## Rh2Sn3S3 (R-3)
ML-r2SCAN shifted to the HSE06 gap results
birefringence Δn at long wavelengths: 0.0210

## LiSc₂TePSe (P1̄)
ML-r2SCAN+rVV10 shifted to the HSE06 gap results
birefringence Δn at long wavelengths: 0.186

## Ca9Hf4V6Co2O26 (P-1)
ML-r2SCAN+U+rVV10 shifted to the HSE06 gap results
birefringence Δn at long wavelengths: 0.078

## C₁₂H₂₄B₂F₈GdNa₅O₂₁ (R32)
ML-r2SCAN+rVV10 shifted to the HSE06 gap results
birefringence Δn at long wavelengths: 0.0228